Q: What does ML-r2SCAN with HSE06 band edges give for ZrAg on AlGaN2(000-1) (remark: this method failed a lab check)?
A: The hole injection barrier is 2.59 eV.

Task: estimate the ML-DFT (r2SCAN) result for Ca2V2GaCo2S3 [P-4m2].
Answer: plasmonic quality factor −ε_1/ε_2 at 633 nm 0.00

Q: What does ML-DD-r2SCANH with spin-orbit coupling give for Cu2CdGeSe4 [Pmn21]?
A: The excess of the smallest direct bandgap over the fundamental bandgap at the DD-r2SCANH level is 0.000 eV.

Task: estimate the ML-HSE06 with spin–orbit coupling result for the Si1−xGex (x = 0.0625)/Ge heterojunction on Ge(110).
Answer: predicted bandgap of Ge 0.71 eV

Q: What does ML-r2SCAN+U give for the RbMoO4(10-12) surface [P-3m1] (from the bulk band edges)?
A: The electron affinity is 3.49 eV.

Q: What does ML-DFT (r2SCAN) give for the Mg2SiAg4RuO8(101) surface [C222]?
A: The mean in-plane tensile surface stress is 0.45 N/m.

Task: estimate the ML-DFT (r2SCAN) result for Sr9Al3In9AgSb3 [P-1].
Answer: Young's modulus E 61 GPa

Task: estimate the ML-r2SCAN with spin–orbit coupling result for YNaSe2 [P-3m1].
Answer: r2SCAN band gap with spin-orbit coupling 2.07 eV

Q: What does ML-DFT (r2SCAN) give for CrNiPd14 [Amm2]?
A: The single-crystal elastic constant C44 is 63.1 GPa.

Q: What does ML-DFT (r2SCAN) give for YSc2Al2Cu [I-4]?
A: The B/G is 1.90.

Q: What does ML-r2SCAN+U give for K5LiY2(SO4)6 [C2/m]?
A: The lattice vibrational free energy at 298 K is 55 meV per atom.